Machine-learning estimates, not calculations

[surrogate DFT-HSE06] α-Al2O3 (R-3c), Hf on Al's site next to interstitial Cu (remark: shallow levels aren't counted): (+/0) defect level below the bottom of the conduction band = 2.01 eV
[ML-estimated DFT-HSE06] 4H-silicon carbide, I–Al complex (I_Si–Al_Si): binding energy (neutral defects, energy cost of separating the pair) = 2.85 eV
[surrogate DFT-r2SCAN] HfO2 (P21/c), Pd migration by the interstitial mechanism, monoclinic, charge 0: migration barrier = 2.35 eV
[estimated DFT-r2SCAN] ZrO2 (zirconium oxide) (P2_1/c), As hopping between interstitial positions, monoclinic, +3 charge state: migration barrier = 3.02 eV